Neural-network predictions (not first-principles results).

Crystal & Space group & Functional & ΔEf [eV atom⁻¹] \\
\hline
La4Se11ReS36 & P1 & ML-r2SCANh & -0.46 \\
orthorhombic AuSc₆S₄ & Cmcm & ML-rev-vdW-DF2 & -1.69 \\
tetragonal Sn₄PSe₃ & I4/mmm & ML-HSE06+D3 & -0.28 \\
orthorhombic NaCdAsO₄ & Pnma & ML-r²SCAN & -1.65 \\
cubic Laves phase PrPt₂ & - & ML-r²SCAN & -1.12 \\
Ba2YSiTe5 & P4/m & ML-r2SCAN+rVV10 & -1.41 \\
orthorhombic Ca₂₄Mg₇CdO₃₂ & Fmmm & ML-r²SCAN & -3.02 \\
tetragonal Ba₃RuO₅ & P42₁2 & ML-r²SCAN & -2.37 \\